formula; symmetry; theory; hole effective mass in the ab plane [mₑ]
Rb2NaNi2F7; No. 139; ML-r2SCAN+U; 13.9
CaInVO4; No. 76; ML-r2SCAN+U; 13.5
NaMoCl6; P42/m; ML-r2SCAN+rVV10; 7.8
Fr2PdBr4I2; I4/mmm; ML-r2SCAN+rVV10; 1.10
Sn3Si2O7; R-3c; ML-r²SCAN; 2.21
Rb2TlCa2F7; No. 139; ML-r²SCAN; 3.2
BGaO3; No. 127; ML-r²SCAN; 1.85
Rb15Ag3As4N2; P3c1; ML-r2SCAN+rVV10; 5.2
SrRe2O8; P-3m1; ML-r2SCAN+rVV10; 5.9
GaBi3O6; No. 148; ML-r²SCAN; 1.86
Al6In4Re3Si3Po10; No. 102; ML-r2SCAN+rVV10; 0.72
NiHfF6; R-3; ML-r2SCAN+U; 20.8
CaSnAs2; No. 122; ML-r2SCAN+rVV10; 0.83
BaMoSbO6; No. 149; ML-r2SCAN+U; 3.7
Li2SrZrF8; No. 82; ML-r²SCAN; 23.1
ScVTeO6; P-31c; ML-r2SCAN+U; 3.11